1. (001)-oriented Ru2SmSi2 surface in P4/nmm: an ML model of the study of adsorption in HSE06+D4 (starting from r2SCAN's structures) adsorption energy of N by HSE06+D4 -0.80 eV
2. Mn$_6$Ta$_5$Hf in No. 69: ML-DFT (r2SCAN) plasma frequency 4.31 eV
3. V-terminated V$_3$Si (001) (A15 structure) covered by RuAl (110): ML-r2SCAN+rVV10 (remark: this method failed a lab check) work of separation 4.46 J/m²
4. Ge/AlAs0.5Sb0.5 on Si0.25Ge0.75(001): ML-HSE06 + SOC (remark: this method failed a lab check) electron barrier from the first layer into the second -0.16 eV
5. a-HfO$_2$/Ba$_3$Tc interface: ML-DFT (r2SCAN) (remark: a learned potential made the glass; this method failed a lab check) effective work function 3.24 eV
6. Rb2Sr2GeNb2O10 in I4/mmm: ML-DFT (r2SCAN) electron effective mass 0.50 m_e
7. Al0.625Ga0.375As/Al0.3125Ga0.6875As0.9375Sb0.0625 on Al0.125Ga0.875P(001): ML-HSE06 + SOC (remark: this method failed a lab check) electron barrier from the first layer into the second 0.14 eV
8. Mg6PdGa in R-3m: ML-DFT (r2SCAN) formation energy -0.22 eV/atom
9. amorphous Co56Fe28B16: ML-DFT (r2SCAN) (remark: a learned potential made the glass; the modulus is about 15% above a fully relaxed glass's) Young's modulus 171 GPa
10. CoZn$_2$B$_2$O$_6$ in No. 14: ML-r2SCAN+U electron effective mass 0.56 m_e
11. AlIn$_2$La (201) surface in No. 123: ML-DFT (r2SCAN) work function 3.51 eV
12. HgMgSe$_2$ in No. 115, interstitial Li atom (Li$_{\mathrm{i}}$): ML-hybrid DFT (HSE06) (remark: further charges may be stable) transition level above valence band (+1/0) 1.55 eV
13. Tl2TcBr2Cl4 in I4/mmm: ML-r2SCAN+rVV10 (remark: without LO-TO splitting) highest zone-center phonon 333 cm-1
14. Sn$_2$Pb$_3$Se$_6$ (10$\bar{1}$4) surface in No. 167: ML-DFT (r2SCAN) surface energy 0.20 J/m2
15. Ag$_2$NiSc$_6$ in No. 189: ML-DFT (r2SCAN) plasma frequency 2.49 eV
16. Ga$_3$InMg$_4$ in No. 123: ML-DFT (r2SCAN) plasma frequency 9.06 eV
17. TaAs (001) contact on cubic CdS (110): ML-r2SCAN+rVV10 with HSE06 band edges (remark: this method failed a lab check) electron barrier 0.07 eV
18. Fe$_3$Y in No. 123, neutral Fe vacancy (V$_{\mathrm{Fe}}$), Fe-rich: ML-DFT (r2SCAN) formation energy 1.23 eV
19. Si$_{0.61}$As$_{0.18}$Se$_{0.15}$Sb$_{0.06}$ glass: ML-DFT (r2SCAN) (remark: a learned potential made the glass) static dielectric constant 13.2
20. B$_2$AsP in No. 115, As and B on each other's sites, charge: 0: ML-r2SCAN+rVV10 energy to exchange two nearby atoms 3.31 eV
21. CsBa$_7$Si$_7$Ag$_{15}$S$_{29}$ in No. 23: ML-DFT (r2SCAN) electronic permittivity 5.62
22. I4/mmm WSi2(101) on Pn-3m SiC2N4(110), fit 2: ML-r2SCAN+rVV10 (remark: this method failed a lab check) work of separation 0.72 J/m²
23. Imma Zn2SnO4(101) [spinel (111)] on Cmcm BaPdS2(110): ML-r2SCAN+rVV10 with HSE06 band edges valence offset (film less substrate) -1.60 eV
24. S$_{0.88}$Ga$_{0.1}$Te$_{0.02}$ glass: ML-r2SCAN with HSE06's shift (remark: a learned potential made the glass; this method failed a lab check) estimated Tauc gap 1.92 eV